Estimated by a model fitted to DFT

Q: What does ML-estimated r2SCAN+rVV10 give for P63/mmc C(0001) on R3m ZrCl2(0001) (remark: this method failed a lab check: work of separation)?
A: The work of separation is 0.22 J/m².

Q: What does ML-estimated r2SCAN+rVV10 give for CrB-type tantalum monoboride (010) deposited on cubic lanthanum monosulfide (100)?
A: The work of separation is 2.24 J/m².

Q: What does ML-estimated r2SCAN+rVV10 give for Fm-3m HfC(100) on Pm-3m NbRh3(100)?
A: The work of separation is 3.38 J/m².

Task: estimate the ML-estimated r2SCAN+rVV10 result for bcc sodium(100) deposited on cubic Ba3SnO(100).
Answer: work of separation 0.73 J/m²